Estimates, from a fitted model

Columns: ML-estimated work function [eV]; ML-estimated Debye temperature θ_D [K]; ML-estimated total thermal conductivity [W m⁻¹ K⁻¹]; ML-estimated bulk modulus [GPa]; ML-estimated thermal expansion coefficient [10⁻⁶ K⁻¹]
Ce₆S₄IN₃ = 2.99 258 1.68 68 11.6
La₀.₇Ca₀.₃B₆ = 2.63 809 53 171 5.6
Ti5O6 = 3.21 664 5.1 206 10.7
Ti₀.₂₅Zr₀.₇₅C = 4.05 737 30.9 221 7.6
RbNa₂Cd₂I₃Cl₄ = 4.72 148 0.435 17.5 29.8
Sr0.08Yb0.92 = 2.58 118 1.10 17.1 25.0
Fe₀.₄Cu₀.₆ (No. 217) = 4.38 357 45.1 137 15.7
GeSb2S4 = 5.36 223 1.04 26.6 16.8
SrNd₃Fe₂Sb₅ = 3.34 228 1.14 61 14.3
CuBiAs₂S₆ = 5.29 224 0.96 33.1 13.6
Pr₂Ni₃Sn₆ = 4.15 265 14.5 89 13.5
SnP₁.₈Zr₀.₂S₆ = 4.74 223 1.30 23.0 15.9
Sb2GeS6 = 5.33 221 1.60 23.2 15.0
SnH5CO3N2 = 4.98 306 1.31 21.0 24.2
Na₂SeBr₆ = 5.24 150 0.60 16.2 38.2
La₀.₈₆Ba₀.₁₄B₆ = 2.52 759 78 169 6.0